Surrogate-model predictions

ML-predicted r²SCAN+rVV10 gives Pm-3m HoRh(111) on P63/mmc Ti3SiC2(0001) a work of separation of 4.21 J m⁻².
ML-predicted r²SCAN+rVV10 gives the RhSi(100) (P213)/ZnWO4(010) (P2/c) interface (remark: this method failed a lab check: work of separation) a work of separation of 0.99 J m⁻².
ML-predicted r²SCAN+rVV10 gives the Cu(111) (Fm-3m)/BaS(100) (Fm-3m) interface (remark: this method failed a lab check: work of separation) a work of separation of 0.83 J m⁻².
ML-predicted r²SCAN+rVV10 gives the BaSiO3(001) (P212121)/WSe2(0001) (P63/mmc) interface a work of separation of 0.33 J m⁻².